Estimated by a model fitted to DFT

## wurtzite ZnO, single Ga atom replacing Zn and Sn on the Zn sublattice side by side
surrogate HSE06 results
fixed-charge binding energy (q = +1): -0.05 eV

## HfO2 in Pca21, Be substituting for Hf next to an extra, interstitial H atom
surrogate HSE06 results
binding energy with the Fermi level at the host's own trapped hole's level: 0.81 eV

## alpha-Ge, P on Ge's site next to interstitial C
estimated HSE06 results
remark: shallow levels aren't counted
depth of the 0/-1 level below the CBM: 0.12 eV

## 4H-SiC, Hf_Si–V_Si pair, q = +2
ML-HSE06 results
migration barrier: 5.88 eV

## GaN in P63mc, P interstitial in charge state +1, wurtzite
ML-r2SCAN results
migration barrier: 1.16 eV

## In2O3 in Ia-3, diffusing Ru interstitials in the +1 charge state, bixbyite
ML-estimated r2SCAN results
migration enthalpy: 1.6 eV

## fluorite CaF2, interstitially diffusing Te [-2]
ML-predicted r2SCAN results
migration barrier: 1.52 eV

## HfZrO4, interstitially diffusing Bi carrying total charge +3, ordered ferroelectric
ML-estimated r2SCAN results
hopping barrier for long-range diffusion: 1.98 eV

## β-Ga2O3, C_i defect paired with one Fe atom in place of a host Ga atom at nearest-neighbour distance
ML-predicted HSE06 results
stabilization energy of the pair in Fe_Ga(+1) + C_i(+2) → Fe_Ga–C_i(+3): -0.33 eV

## rock-salt MgO, C_O substitution paired with a tin atom occupying a magnesium site
estimated HSE06 results
remark: shallow levels aren't counted
ε(+6/+4) referenced to the valence band edge: 0.76 eV

## monoclinic ZrO2, substitutional oxygen on the zirconium sublattice beside germanium on the zirconium site
surrogate HSE06 results
remark: shallow levels aren't counted
ε(+1/0) − E_V: 1.55 eV

## zinc-blende GaP in F-43m, complex of an interstitial Cl atom and the W-on-Ga substitution at nearest-neighbour separation
ML-estimated HSE06 results
remark: shallow levels aren't counted
ε(+1/0) above the valence band maximum: 0.98 eV

## α-Al2O3, Be_Al substitutional defect in the first coordination shell of an interstitial O atom
ML-predicted HSE06 results
remark: shallow levels aren't counted
transition level above valence band (-1/-3): 4.81 eV

## diamond, H_i-Li_i pair
surrogate HSE06 results
complex binding energy, H_i(-1) + Li_i(+1) → H_i–Li_i(0): 3.09 eV

## cubic Y2O3 in Ia-3, complex of indium on the yttrium site and lanthanum on the yttrium site
surrogate HSE06 results
E_B (neutral): 0.13 eV

## zinc-blende GaSb, first-neighbour pair formed by a single S atom replacing Sb and the K_Ga substitutional defect
estimated HSE06 results
energy released by the reaction K_Ga(0) + S_Sb(+1) → K_Ga–S_Sb(+1): 1.11 eV

## diamond cubic Si, Be_i-O_i pair
ML-estimated HSE06 results
energy released by the reaction Be_i(0) + O_i(0) → Be_i–O_i(0): 0.74 eV

## α-quartz SiO2, niobium in place of one silicon atom next to substitutional sulfur on the oxygen sublattice
estimated HSE06 results
binding energy for Nb_Si(+1) + S_O(+1) → Nb_Si–S_O(+2): -0.46 eV

## zinc-blende InP, extra, interstitial Co atom beside La in place of one In atom
surrogate HSE06 results
complex binding energy, La_In(0) + Co_i(+2) → La_In–Co_i(+2): 0.14 eV

## fcc Au, Nb on Au moving with a neighbouring V_Au
ML-estimated r2SCAN results
migration enthalpy: 0.92 eV

## rhombohedral LaAlO3, Ti at a site normally held by La and the Na-on-La substitution side by side
ML-HSE06 results
binding energy with the Fermi level at the valence band's top: 0.25 eV

## β-Si3N4, Mg on Si's site next to Nb on Si's site
ML-estimated HSE06 results
binding energy with the Fermi level at the valence band's top: 0.75 eV

## wurtzite AlN in P6_3mc, #186, complex of an Al vacancy and a vanadium interstitial
surrogate HSE06 results
association energy for V_{Al}′′′ + vanadium_{i}• → (V_{Al}-vanadium_{i})′′ (positive = bound): 3.85 eV

## hafnon, HfSiO4, one Sn atom in place of a host Hf atom next to C occupying one O site
ML-HSE06 results
binding energy at E_F = the valence band's top: -0.43 eV

## In0.5Ga0.5As, with In and Ga in alternate (001) planes (the real alloy is mostly random), +2 state of W on interstitial sites
ML-estimated r2SCAN results
migration energy: 0.95 eV

## crystalline InGaZnO4, with Ga and Zn ordered in rows, nearest-neighbour configuration of substitutional Sc on the Zn site and Sn at a site normally held by Ga
ML-estimated HSE06 results
charge-neutral pair binding energy: -0.28 eV

## cuprite (Cu2O), 1NN complex of one H atom in an interstitial position with a single Ta atom replacing Cu
ML-estimated HSE06 results
complex binding energy, Ta_Cu(+2) + H_i(0) → Ta_Cu–H_i(+2): 0.19 eV

## ZrSiO4 in I41/amd, single Fe interstitial with the Mn_i defect as its nearest neighbour
ML-predicted HSE06 results
binding energy at E_F = the valence band's top: -3.15 eV

## rutile SnO2 in P42/mnm, Al at a site normally held by Sn adjacent to the Ca_Sn substitutional defect
ML-estimated HSE06 results
defect-pair binding energy for Al_Sn(-1) + Ca_Sn(0) → Al_Sn–Ca_Sn(-1): 0.9 eV

## A-La2O3, Cu_La-Y_La complex
ML-HSE06 results
remark: shallow levels aren't counted
E(-2/-4) − E_VBM: 5.2 eV

## orthorhombic Si2N2O, substitutional Mg on the Si site and F on the O sublattice side by side
ML-predicted HSE06 results
binding energy in the neutral charge state: 5.51 eV

## Co, Hf_Co–V_Co pair, hcp
ML-r2SCAN results
migration barrier: 1.01 eV